Estimates, from a fitted model

Each compound, then its ML-estimated energy gap [electronvolts]
copper silver telluride (Cu1.674Ag0.126Te): 0.95
CsHgNO3Cl1.8I0.2: 3.85
ytterbium yttrium selenide (YbYSe3) (Pnma): 1.48
silver platinum tin selenide (Ag2PtSnSe4): 0.80
CdMnGe2O6: 3.02
Cs2As4S7: 2.29
RuSi0.85As0.15: 0.45
NiAl2S4: 1.55